* P21/m NbSe3(001) on I-42d CuGaS2(110), fit 2: ML-r²SCAN+rVV10 (remark: this method failed a lab check) work of separation 0.37 J/m²
* copper indium oxide (112̄0)/bismuth ferrite (112̄0): ML-r²SCAN+rVV10 (remark: this method failed a lab check) work of separation 1.67 J/m²
* tungsten disilicide (001)/rock-salt niobium nitride (100): ML-r²SCAN+rVV10 (remark: this method failed a lab check) work of separation 2.64 J/m²
* tetragonal lead titanate (100)/niobium phosphide (103): ML-r²SCAN+rVV10 (remark: this method failed a lab check) work of separation 1.09 J/m²
* erbium arsenide (100)/aluminum carbide (0001): ML-r²SCAN+rVV10 (remark: this method failed a lab check) work of separation 0.80 J/m²
* CuBS₂(101)/gallium phosphate (0001): ML-r²SCAN+rVV10 (remark: this method failed a lab check) work of separation 1.41 J/m²
* Co₂Al₉(001)/platinum digermanide (110): ML-r²SCAN+rVV10 (remark: this method failed a lab check) work of separation 2.33 J/m²
* F-43m BeS(111)A on Cmcm TaB(010), fit 3: ML-r²SCAN+rVV10 (remark: this method failed a lab check) work of separation 3.04 J/m²
* sodium bromide (100)/bismuth diselenide (100): ML-r²SCAN+rVV10 (remark: this method failed a lab check) work of separation 0.30 J/m²
* P6/mmm LaGa2(10-12) on Pm-3m BaSnO3(100): ML-r²SCAN+rVV10 (remark: this method failed a lab check) work of separation 2.87 J/m²
* Fd-3m ZnAl2S4(111) on P42/mnm CoF2(100): ML-r²SCAN+rVV10 (remark: this method failed a lab check) work of separation 0.93 J/m²
* xenon tetrafluoride (102̄)/molybdenum digermanide (001): ML-r²SCAN+rVV10 (remark: this method failed a lab check) work of separation 4.15 J/m²